the BiCuO$_{3}$(0001) surface (R3) was studied in ML-DFT-r2SCAN, where its surface energy equals 0.48 J/m2.

Within ML-r2SCAN+rVV10 with HSE06 band edges, Ir(111) on KCl(001) (rock salt structure) is found to have an electron barrier of 3.60 eV.

Within ML-r2SCAN+D3, amorphous As56Ga9Se27Sb8 (remark: a learned potential made the glass) is found to have an estimated gap without tail states of 1.36 eV.

Within ML-DFT-r2SCAN, BaZrV$_{2}$O$_{8}$ (I$\bar{4}$m2) is found to have an electronic permittivity by r2SCAN of 4.30.

the SrTiO$_{3}$–Pb$_{0.5}$Ba$_{0.5}$SnO$_{3}$ heterointerface, coherently strained to (001)-oriented LSAT was studied in an ML model of a dielectric-dependent hybrid with spin–orbit coupling (remark: this method failed a lab check), where its electron barrier from the first layer into the second equals -0.30 eV.

MoRuRhIr (Pmmm) was studied in ML-DFT-r2SCAN, where its bulk modulus equals 330 GPa.

Within ML-r2SCAN+rVV10, K4Li2MoNiAs4 (P-1) is found to have an energy of formation of -0.55 eV/atom.

amorphous In$_{0.77}$Sn$_{0.11}$Ga$_{0.08}$Zn$_{0.04}$O$_{1.53}$ was studied in ML-DFT-r2SCAN (remark: a learned potential made the glass), where its static dielectric constant equals 15.7.